trigonal LiGdTe2 (space group P3m1, trigonal), substitutional F on the Gd site; ML-r2SCAN with HSE06 band edges (remark: further charges may be stable); (+1/0) donor level above the valence band 0.30 eV
trigonal Ba2Li3Np3F22 (space group P-31c, trigonal), substitutional S on the F site; ML-r2SCAN with HSE06 band edges (remark: further charges may be stable); (+1/0) donor level above the valence band 1.90 eV
monoclinic Na3VO3Se (space group P21/m, monoclinic), Se interstitial; ML-r2SCAN with HSE06 band edges (remark: further charges may be stable); (+1/0) donor level above the valence band 0.75 eV
monoclinic BaTa6Te6I2O39 (space group P21, monoclinic), H interstitial; ML-r2SCAN with HSE06 band edges (remark: further charges may be stable); (+1/0) donor level above the valence band 2.86 eV
rhombohedral Cu2Cr3TaS8 (space group R32, rhombohedral), Ta antisite on the Cr site; ML-HSE06 hybrid DFT (remark: further charges may be stable); (+1/0) donor level above the valence band 0.66 eV
Ba2SrAs4 (space group Fdd2), Mo on As's site; ML-r2SCAN+rVV10 with HSE06 band edges (remark: further charges may be stable); (+1/0) donor level above the valence band 0.68 eV
monoclinic Ba3P2Se8 (space group P21/c, monoclinic), substitutional F on the Se site; ML-r2SCAN+rVV10 with HSE06 band edges (remark: further charges may be stable); (+1/0) donor level above the valence band 1.01 eV
tetragonal AlSF (space group P4/nmm, tetragonal), H interstitial; ML-HSE06 hybrid DFT (remark: further charges may be stable); (+1/0) donor level above the valence band 2.78 eV